Estimated by a model fitted to DFT

| crystal | theory | remark | ideal work of separation (W_sep) [J m-2] |
|---|---|---|---|
| Pm-3n Mo3Ga(100) on Pca21 HfO2(100) | surrogate r2SCAN+rVV10 | this method failed a lab check: work of separation | 2.1 |
| film of β-Co(110) on orthorhombic dimolybdenum carbide (010) | surrogate r2SCAN+rVV10 | - | 4.1 |
| P4/mmm TaRu(101) on Fm-3m CoSi2(110) | surrogate r2SCAN+rVV10 | - | 4.6 |
| Fm-3m Al(100) on Pbam PbZrO3(011) | surrogate r2SCAN+rVV10 | this method failed a lab check: work of separation | 1.5 |
| Fm-3m Ni(110) on P63/mmc Lu(10-11) | surrogate r2SCAN+rVV10 | - | 4.6 |
| film of cubic barium magnesium tungstate (100) on cubic cadmium sulfide (100) | surrogate r2SCAN+rVV10 | - | 1.1 |
| P-6m2 MoC(11-20) on I4/mmm HfH2(101) | surrogate r2SCAN+rVV10 | - | 3.6 |
| Im-3m Nb(111) on Pm-3m TiIr3(110) | surrogate r2SCAN+rVV10 | - | 6.3 |
| film of tetragonal dinickel boride (101) on hexagonal Ti2InN(0001) | surrogate r2SCAN+rVV10 | - | 5.1 |
| film of cubic cobalt disilicide (110) on orthorhombic Ru2Si(100) | surrogate r2SCAN+rVV10 | - | 4.5 |
| I4/mcm Ta2B(001) on Fm-3m Li2Se(110) | surrogate r2SCAN+rVV10 | this method failed a lab check: work of separation | 1.2 |
| film of hexagonal ZrNi3(0001) on tetragonal barium tritelluride (100) | surrogate r2SCAN+rVV10 | this method failed a lab check: work of separation | 2.2 |
| film of cubic Laves phase YRh2(111) on hexagonal niobium diboride (0001) | surrogate r2SCAN+rVV10 | - | 4.9 |
| film of cubic Pd3Sn(111) on trigonal Ti6O(0001) | surrogate r2SCAN+rVV10 | - | 4.5 |
| film of rhombohedral LiPb(01-12) on rhombohedral nickel(II) sulfide (02-21) | surrogate r2SCAN+rVV10 | - | 1.3 |
| film of CsCl-type VTc(111) on cubic argon(100) | surrogate r2SCAN+rVV10 | this method failed a lab check: work of separation | 0.2 |